# Values estimated by a neural network for materials that may not exist (not simulated directly)

Within ML-r2SCAN, NaTlSO4 [P31c] is found to have a formation energy of -1.72 eV/atom.
Mn5Nb2As [I4/mcm, tetragonal] was studied in ML-r2SCAN, where its plasma frequency equals 2.18 eV.
Within ML-r2SCAN+rVV10, C8H20AgClI5N [P-1, triclinic] is found to have a hole mass of 3.6 m_e.
Ga6Ge10S84 glass (at.%) was studied in ML-r2SCAN+D3 (remark: a learned potential made the glass), where its predicted gap without tail states equals 2.09 eV.
Within ML-r2SCAN, the CdSe (000-1)/LaCu2 interface is found to have an interface energy of -1.75 J/m².
Within ML-HSE06, (SiO2)0.649(Ta2O5)0.264(Sc2O3)0.088 glass (remark: a learned potential made the glass) is found to have a predicted gap with tail states of 5.08 eV.
Ca3Ru [Pm-3n, cubic] was studied in ML-r2SCAN, where its phonon-limited resistivity at 300 K equals 32.3 μΩ cm.
Within ML-r2SCAN, BiP3O9 [P21/c] is found to have a static dielectric constant of 10.8.
Within ML-HSE06, V(S) in K3Er4Cr2Ga3S14 [P2, monoclinic] (remark: further charges may be stable; 4f levels left out) is found to have a transition level above valence band (0/-1) of 1.76 eV.
the TiS2 (0001)/AlInN2 (010) [wurtzite (10-10)] heterointerface, fit 3 was studied in ML-r2SCAN+rVV10 with HSE06 band edges, where its valence offset (film less substrate) equals 0.75 eV.
Within ML-r2SCAN+D3, As21Se62S17 glass (at.%) (remark: a learned potential made the glass) is found to have a predicted gap without tail states of 1.69 eV.
Within ML-r2SCAN+rVV10, Ca7B2(11-22) [P31m, trigonal] is found to have a work function of 2.90 eV.